Task: estimate the ML-HSE06 result for Al4Cu3AgSe6S2 in P2_1, No. 4.
Answer: estimated band gap 2.5 eV

Q: What does ML-HSE06 give for PbZn(ScO3)2 in P2/c, No. 13?
A: The estimated band gap is 3.2 eV.

Task: estimate the ML-HSE06 result for C5H9O4PS in Pna2_1, No. 33.
Answer: estimated band gap 5.8 eV

Q: What does ML-HSE06 give for Ba3ZnIr2Ru9 in Cmc2_1, No. 36?
A: The estimated band gap is 0.0 eV.

Q: What does ML-HSE06 give for V3PdRhS8 in Imma, No. 74?
A: The estimated band gap is 0.0 eV.

Task: estimate the ML-HSE06 result for SrB2N2H10 in C2, No. 5.
Answer: estimated band gap 5.3 eV

Q: What does ML-HSE06 give for GaAl7Sb8 in P3m1?
A: The estimated band gap is 1.3 eV.

Task: estimate the ML-HSE06 result for AgZnAlSe3 in I-42d, No. 122.
Answer: estimated band gap 2.1 eV

Q: What does ML-HSE06 give for RbBiCl14 in P1, No. 1?
A: The estimated band gap is 3.6 eV.

Q: What does ML-HSE06 give for Ba2MgUO6 in P-42m?
A: The estimated band gap is 3.9 eV.

Task: estimate the ML-HSE06 result for Tl4SiSe4 in C2/c, No. 15.
Answer: estimated band gap 1.8 eV

Task: estimate the ML-HSE06 result for TiSnSi2Se6 in P-31c, No. 163.
Answer: estimated band gap 1.1 eV

Q: What does ML-HSE06 give for Sr3W2O7 in Ccce?
A: The estimated band gap is 0.5 eV.

Task: estimate the ML-HSE06 result for Ba2Mg4GaSiPt2 in Pmmm, No. 47.
Answer: estimated band gap 0.0 eV

Q: What does ML-GW (G0W0@r2SCAN) give for ordered Mg0.75Cd0.25Se in P-43m, No. 215?
A: The estimated band gap is 3.8 eV.

Q: What does ML-HSE06 give for ordered Cs0.5K0.5SrMg4Al3SiN8 in P2/m, No. 10?
A: The estimated band gap is 3.5 eV.